The following values are all machine-learning estimates of the named functional's results, rather than calculations or measurements. Some random noise has been added.

The short answer is that the ML-HSE06 binding energy (energy released when two neutral defects form a neutral pair) for a defect pair in silicon with Ti on the Si sublattice next to one Al atom in an interstitial position is about 1.6 eV.
The ML-HSE06 data give the pair binding strength (energy by which the neutral pair lies below its separate neutral constituents) for a substitutional N atom immediately neighbouring interstitial Ru in Ge as 1.86 eV.
This section concerns an interstitial O atom attached to a single C4V defect in silicon, whose capture energy (drop in energy on adding one neutral interstitial to the neutral cluster) in ML-HSE06 is 0.3 eV.
Within ML-HSE06, the association energy (energy released on pairing, with all species neutral) for SiGe containing an extra Na atom between lattice sites and an interstitial Ta atom as nearest neighbours comes to 0.9 eV.
According to ML-HSE06, the binding energy (separated minus paired, all defects neutral) for the Se_Ge substitutional defect in the first coordination shell of the F_Ge substitutional defect in Ge equals 1.6 eV.
